Machine-learning estimates, not calculations

formula, symmetry, system, method, migration barrier [eV]
SiC, P63mc, "S migration by the vacancy mechanism, 4H, on Si's site, paired with a vacancy of Si, charge +2", ML-estimated r2SCAN meta-GGA, 6.08
monoclinic zirconium oxide, P21/c, "migration of the Cr interstitial, charge state +2", estimated r2SCAN meta-GGA, 2.65
zinc(II) selenide (ZnSe), -, "migration of the Zr interstitial, charge state 0", ML-predicted r2SCAN meta-GGA, 1.29